# Estimates from a network trained on simulations for materials that may not exist (not first-principles results)

ML-DFT-r2SCAN gives the (1 0 -1) face of Ti<sub>2</sub>La<sub>2</sub>SiO<sub>9</sub> (space group C2/m, #12) an ionisation energy of 6.58 eV. ML-DFT-r2SCAN predicts that the (10-11) face of triberyllium diphosphide (space group P-3m1, #164) has an ionisation energy of 4.56 eV. ML-DFT-r2SCAN predicts that the (0 1 0) face of MoNb<sub>12</sub>O<sub>33</sub> (space group C2, #5) has an ionisation energy of 6.69 eV. ML-DFT-r2SCAN gives the (11-22) face of Al<sub>4</sub>Sc<sub>2</sub>O<sub>9</sub> (space group P6<sub>3</sub>/mcm, #193) an ionisation energy of 6.51 eV. ML-r²SCAN+U predicts that the (001) surface of Fr4Ni3F10 (space group I4/mmm) has an ionisation energy of 4.83 eV. ML-r²SCAN+rVV10 gives the (0 0 1) face of Y<sub>2</sub>Te<sub>2</sub>S (space group Immm, #71) an ionisation energy of 5.58 eV. ML-DFT-r2SCAN gives the (1 2 0) face of Sc<sub>2</sub>YGe<sub>3</sub>O<sub>9</sub> (space group Cm, #8) an ionisation energy of 5.81 eV. ML-DFT-r2SCAN predicts that the (20-1) surface of SnAsN3 (space group P21) has an ionisation energy of 5.88 eV. ML-DFT-r2SCAN gives the (11-20) face of Sn<sub>3</sub>Al<sub>3</sub>Sb<sub>3</sub>Te<sub>4</sub>Se<sub>2</sub> (space group R3m, #160) an ionisation energy of 5.01 eV. ML-r²SCAN+rVV10 predicts that the (1 1 0) face of Zn<sub>5</sub>Sr<sub>5</sub>O<sub>13</sub> (space group P4/m, #83) has an ionisation energy of 3.92 eV. ML-DFT-r2SCAN predicts that the (0 1 1) face of Ga<sub>3</sub>Tl<sub>2</sub>Li<sub>3</sub>K<sub>4</sub>F<sub>18</sub> (space group Immm, #71) has an ionisation energy of 6.57 eV. ML-r²SCAN+rVV10 predicts that the (0 0 1) face of HgK<sub>2</sub>I<sub>4</sub> (space group P2/m, #10) has an ionisation energy of 6.27 eV. ML-r²SCAN+rVV10 predicts that the (0 0 1) face of Y<sub>2</sub>CaPo<sub>4</sub> (space group P2/m, #10) has an ionisation energy of 3.74 eV. ML-DFT-r2SCAN predicts that the (011) surface of Bi2InTaO7 (space group Imma) has an ionisation energy of 5.70 eV. ML-r²SCAN+rVV10 predicts that the (1 0 0) face of BaGa(HSbSe<sub>4</sub>)(SbSe<sub>4</sub>)·2H<sub>2</sub>O (space group P2<sub>1</sub>, #4) has an ionisation energy of 5.64 eV. ML-DFT-r2SCAN gives the (01-11) face of Cd<sub>4</sub>CaBaAs<sub>4</sub> (space group P-3m1, #164) an ionisation energy of 3.82 eV. ML-DFT-r2SCAN gives the (001) surface of LaO(OH) (space group P21/m) an ionisation energy of 4.76 eV. ML-DFT-r2SCAN predicts that the (1 0 0) face of GaCsP<sub>2</sub> (space group P2<sub>1</sub>, #4) has an ionisation energy of 2.05 eV. ML-DFT-r2SCAN predicts that the (116) surface of Ti3Ni4As4 (space group I-42m) has an ionisation energy of 4.51 eV. ML-DFT-r2SCAN gives the (1 0 0) face of Co<sub>3</sub>Ge<sub>6</sub>WN<sub>12</sub> (space group P2<sub>1</sub>, #4) an ionisation energy of 5.14 eV. ML-DFT-r2SCAN predicts that the (0001) face of KTeN<sub>3</sub> (space group P6<sub>3</sub>22, #182) has an ionisation energy of 4.01 eV. ML-r²SCAN+rVV10 predicts that the (0 1 0) face of InRb<sub>3</sub>Sb<sub>2</sub> (space group Ibam, #72) has an ionisation energy of 2.44 eV. ML-DFT-r2SCAN gives the (010) surface of Al5P3Te3 (space group Cm) an ionisation energy of 5.35 eV. ML-DFT-r2SCAN gives the (0 1 0) face of AlCdCuTe<sub>3</sub> (space group Cm, #8) an ionisation energy of 5.04 eV.